Machine-learning estimates, not calculations

Within ML-estimated HSE06, the C_N-W_Ga associate in α-GaN is found to have a binding energy Eb for C_N⁻ + W_Ga³⁺ → (C_N–W_Ga)²⁺ (positive = bound) of 2.31 eV.
The Na_Si-Y_C associate in 4H-SiC [P6₃mc, No. 186] was studied in ML-estimated HSE06 (remark: shallow levels aren't counted), where its acceptor ionization energy (0/-) equals 1.92 eV.
The Ba_Hf-Na_Hf associate in monoclinic HfO₂ was studied in estimated HSE06 (remark: shallow levels aren't counted), where its transition level ε(3-/5-) measured from the VBM equals 2.68 eV.
Within ML-HSE06, the C_Zr-Li_Zr associate in monoclinic ordered Hf₀.₅Zr₀.₅O₂ [Pc, No. 7] (compositionally ordered alloy) (remark: shallow levels aren't counted) is found to have a transition level ε(5-/7-) measured from the VBM of 5.42 eV.
The Hᵢ-Liᵢ associate in α-quartz SiO₂ [P3₂21, No. 154] was studied in estimated HSE06, where its binding energy Eb for Hᵢ⁺ + Liᵢ⁺ → (Hᵢ–Liᵢ)²⁺ (positive = bound) equals -1.15 eV.
C on O's site next to interstitial Na in rutile SnO2 [P42/mnm] was studied in ML-HSE06, where its binding energy Eb for C_O⁻ + Naᵢ⁺ → (C_O–Naᵢ)⁰ (positive = bound) equals 0.48 eV.
Interstitial Li next to interstitial Na in BN [F-43m] was studied in ML-estimated HSE06, where its binding energy Eb for Liᵢ⁺ + Naᵢ⁺ → (Liᵢ–Naᵢ)²⁺ (positive = bound) equals -0.4 eV.
The v_O-Kᵢ associate in wurtzite BeO [P6₃mc, No. 186] was studied in surrogate HSE06, where its binding energy Eb for v_O²⁺ + Kᵢ⁺ → (v_O–Kᵢ)³⁺ (positive = bound) equals -1.05 eV.